- monoclinic Ba2Ni(BO3)2 (space group C2/m), (31-1)-oriented surface, from the bulk band edges: ML-HSE IP 5.70 eV
- SiB3(110) (Imma)/ErAs(100) (Fm-3m): ML-r2SCAN+rVV10 (remark: this method failed a lab check) work of separation per unit area 1.63 J/m^2
- AlGaN2(10-10) covered by NbB2: ML-r²SCAN interface energy 1.67 J/m^2
- C2/c LuNbO4(010) on R-3m TlErS2(0001): ML-r2SCAN+rVV10 (remark: this method failed a lab check) work of separation per unit area 0.22 J/m^2